Properties predicted by machine learning for known or invented materials

Crystal & Symmetry & Theory & Reflectance at a wavelength of 550 nm [%] \\
\hline
Ni$_4$Au$_5$Cu$_2$ & P2/m, monoclinic & ML-r²SCAN & 61.4 \\